Crystal, Symmetry, Method, n
Mg2CdSe3, C2/c, ML-HSE06, 2.58
MgWO4, I41/a, "ML-r²SCAN+U, of the electrons alone, at long wavelengths", 1.98